crystal, space group, method, lowest plasma frequency ω_p [eV]
orthorhombic Ni4Cu2As2Se, No. 65, ML-r2SCAN meta-GGA, 3.44
tetragonal RhNi8As2, No. 111, ML-r2SCAN meta-GGA, 2.60
hexagonal Fe7Ta2B3, No. 191, ML-r2SCAN meta-GGA, 2.53
La2AuC2, Pbam, ML-r2SCAN meta-GGA, 2.68
tetragonal Bi4Au3RhBa2, No. 115, ML-r²SCAN+rVV10, 1.96
tetragonal Pd2Zr2Sb, No. 127, ML-r2SCAN meta-GGA, 2.62
orthorhombic PdLa2Ca, No. 71, ML-r2SCAN meta-GGA, 2.76
Ta5Cr4B3Ru10, Cmme, ML-r2SCAN meta-GGA, 1.21
HoNiSn, Cc, ML-r2SCAN meta-GGA, 2.34
monoclinic CaPt3V2, No. 6, ML-r2SCAN meta-GGA, 1.75
trigonal SnAl4Sr6Sb15, No. 156, ML-r²SCAN+rVV10, 0.29
BaCu5S4, P-1, ML-r²SCAN+rVV10, 0.83
tetragonal ZrNdSb, No. 139, ML-r2SCAN meta-GGA, 2.28
tetragonal Y2AgSi3Ti4, No. 115, ML-r2SCAN meta-GGA, 1.33
La2Rh3AuSn4, P-4m2, ML-r2SCAN meta-GGA, 2.58
tetragonal Cu4BiO4, No. 129, ML-r²SCAN+rVV10, 0.59
TaRhB, Pnma, ML-r2SCAN meta-GGA, 2.84
orthorhombic Ru2Ga3Mn4YbC9, No. 36, ML-r2SCAN meta-GGA, 0.52
monoclinic W2Zn3Mn2Ti2, No. 13, ML-r2SCAN meta-GGA, 1.70
monoclinic Ir2NbTe6, No. 12, ML-r²SCAN+rVV10, 1.67
orthorhombic W17HfLa, No. 65, ML-r2SCAN meta-GGA, 3.56
monoclinic IrSr8Ge2, No. 12, ML-r2SCAN meta-GGA, 1.17
triclinic Sc2Ag13, No. 2, ML-r2SCAN meta-GGA, 4.06
tetragonal Au2Ba5Sb, No. 140, ML-r2SCAN meta-GGA, 1.35